Q: What does ML-r²SCAN+rVV10 give for a Na2S(111)/BiO2(111) junction (remark: this method failed a lab check)?
A: The interface separation energy is 0.86 J/m2.

Q: What does ML-r²SCAN+rVV10 give for Cmc21 WP2(111) on P-3m1 Ge2Sb2Te5(0001) (remark: this method failed a lab check)?
A: The interface separation energy is 0.73 J/m2.

Q: What does ML-r²SCAN+rVV10 give for a hexagonal La(0001)/MgMoO4(010) junction (remark: this method failed a lab check)?
A: The interface separation energy is 2.00 J/m2.

Task: estimate the ML-r²SCAN+rVV10 result for a cubic ZrO2(111)/MoSe2(0001) junction (remark: this method failed a lab check).
Answer: interface separation energy 0.38 J/m2